crystal & symmetry & case & theory & remark & result \\
\hline
In$_{4}$Lu$_{2}$Sb$_{3}$P$_{3}$ & P4/mmm, no. 123 & neutral missing P atom, P-rich & ML-r2SCAN+rVV10 & - & formation energy 1.72 eV \\
P63/mmc Ta3AlC2(0001) on P63/mmc WSe2(0001) & - & - & ML-r2SCAN+rVV10 & this method failed a lab check & interfacial work of separation 1.49 J m-2 \\
C$_{20}$H$_{10}$Cl$_{2}$Sb$_{2}$ & C2/c, no. 15 & - & ML-r2SCAN+rVV10 & - & m$_{h}$* 2.70 mₑ \\
cubic NaCl (100)/trigonal GeO$_{2}$ (10-11) heterojunction & - & - & ML-r2SCAN+rVV10 with HSE06 band edges & - & valence band offset E$_{v}$(film) − E$_{v}$(substrate) 1.08 eV \\
Ag$_{2}$BaGeS$_{4}$(001) & I-42m, no. 121 & - & ML-DFT-r2SCAN & - & surface formation energy 0.37 J m-2 \\
tetragonal Ti$_{5}$Se$_{4}$ (110) on a monoclinic SrAl$_{4}$O$_{7}$ (100) substrate & - & - & ML-r2SCAN+rVV10 with HSE06 band edges & this method failed a lab check & Schottky barrier height for electrons 1.45 eV \\
P$_{2}$O$_{5}$–Ta$_{2}$O$_{5}$ glass (73 mol% P$_{2}$O$_{5}$, 27 mol% Ta$_{2}$O$_{5}$) & - & - & ML-DFT-r2SCAN & a learned potential made the glass & zero-frequency dielectric constant 8.4 \\
YCa$_{2}$SbO$_{6}$ & P2$_{1}$/c, no. 14 & - & ML-DFT-r2SCAN & without LO-TO splitting & highest phonon wavenumber at q = 0 (without LO–TO splitting) 729 1/cm \\
Sn$_{3}$Sr$_{9}$O$_{2}$ & P-3m1, no. 164 & Fe at an interstitial site & an ML model of the study of a defect (r2SCAN, against HSE06's band edges) & further charges may be stable & defect formation energy E$_{f}$ (E$_{F}$ at midgap, most favorable chemical potentials) 2.26 eV \\
Y$_{33}$As$_{16}$Se$_{51}$ glass (at.%) & - & - & ML-DFT-r2SCAN & a learned potential made the glass & zero-frequency dielectric constant 19.1 \\
amorphous Ni43Ti41Mg16 oxide & - & - & ML-DFT-r2SCAN & a learned potential made the glass & zero-frequency dielectric constant 19.2 \\
Pb$_{3}$Sr & Pm-3m, no. 221 & - & ML-PBEsol with spin–orbit coupling & - & room-temperature resistivity 36.0 micro-ohm cm \\